Rough figures, taken from calculations and perturbed at random.

The approximate HSE06 + spin-orbit coupling result for the barrier height for holes going from Zn0.6875Cd0.3125Se to ZnS0.125Se0.875 of Zn0.6875Cd0.3125Se/ZnS0.125Se0.875 on GaAs(001) is -0.13 eV.
The approximate DFT-HSE06 binding energy of the complex (positive = bound) for neutral defects for Mg on Ga's site next to Mg on Ga's site in zinc-blende GaP (F-43m) is about 0.4 eV.
Next is cobalt interstitial migration in rutile germanium dioxide (+3 charge state) (remark: At the highest saddle the closed shell isn't the lowest electronic state; If the spin changes on the way, to 4 unpaired electrons, the barrier in r2SCAN in the smaller cell could be as low as 1.75 eV; If the spin changes on the way, to 2 unpaired electrons, the barrier in r2SCAN could be as low as 1.59 eV; If the spin changes on the way, to 2 unpaired electrons, the barrier in HSE06 could be as low as 1.46 eV), where approximate DFT-r2SCAN puts the upper-bound estimate of the three-dimensional migration energy barrier at about 3.18 eV.
For the barrier height for electrons going from CdS to Cd0.4375Mg0.5625S0.4375Se0.5625 for CdS/Cd0.4375Mg0.5625S0.4375Se0.5625 on InP(110), the approximate HSE06 + spin-orbit coupling value is about 0.5 eV.
With exchange and correlation described by approximate PBE0, the binding energy of the complex (positive = bound) for Si_Hf^{0} + V_O^{0} ⇌ (Si_Hf-V_O)^{0} for the V_O–Si_Hf pair in ordered Hf0.5Zr0.5O2 (Pc, monoclinic, alloy with ordered site occupancy) is 0.6 eV.
For a system consisting of the Cu_i–Sc_Hf pair in monoclinic hafnium oxide, the approximate DFT-HSE06 binding energy of the complex (positive = bound) for neutral defects is about 4.68 eV.
The approximate r²SCAN+rVV10 with HSE06 band edges prediction for the barrier height for electrons going from InGaSb2 to SrZnO2 of the SrZnO2(101) (Pnma)/InGaSb2(100) (P-4m2) [zincblende (110)] heterojunction is 1.9 eV.
Estimated (0/-1) defect level above the top of the valence band for the V_O–Al_Zr pair in ordered Hf0.5Zr0.5O2 (Pc, monoclinic, alloy with ordered site occupancy) (approximate DFT-r2SCAN): about 3.3 eV.
If approximate DFT-HSE06 is used for V_Al-mediated Ca_Al diffusion in wurtzite aluminum nitride (-4 charge state) (remark: The guest and the vacancy have formal charges of one sign, so they may repel, and be kept together only by the definition), the resulting highest transition-state energy among solute hops is about 0.7 eV.
In approximate DFT-HSE06, the (+6/+4) defect level below the bottom of the conduction band associated with the N_O–La_Zr pair in ordered Hf0.5Zr0.5O2 (Pc, monoclinic, alloy with ordered site occupancy) (remark: the host may rearrange around La_Zr–N_O(+6); La_Zr–N_O(+6) may not be converged; La_Zr–N_O(+4) has rearranged away from the named sites; La_Zr–N_O(+4) may not be converged) is about 5.1 eV.
With approximate DFT-r2SCAN, the lowest energy found at a separation of 4.16 Å relative to the nearest-neighbor pair (charge state +2) for Cl on O's site next to Ge on Al's site in alpha-Al2O3 (R-3c) is about -0.07 eV.
Evaluating the energy difference ΔE for Ge-site substitution in bulk-like Ge, measured from the main interface site for substitutional Pb on Ge or Si sites at the Si0.5Ge0.5/Ge(001) interface (at a coverage of 1.55 × 10¹⁴ atoms cm⁻²) (remark: the alloy is an ordered stand-in) with approximate DFT-HSE06 gives 0.05 eV.
Applied to Zn migration by the vacancy mechanism in BeO (P63mc, wurtzite, on Be's site, paired with a vacancy of Be, charge -2), approximate DFT-r2SCAN gives the upper-bound estimate of the three-dimensional migration energy barrier as about 1.33 eV.
Here the binding energy of the complex (positive = bound) for Fermi energy at the valence band edge for the N_i–B_Ga pair in α-gallium nitride is given by approximate DFT-HSE06 as about 2.19 eV.
The approximate DFT-r2SCAN (+4/+3) defect level above the top of the valence band for the V_C–F_C pair in 4H-silicon carbide (remark: at or just beyond a band edge in HSE06) is -0.84 eV.
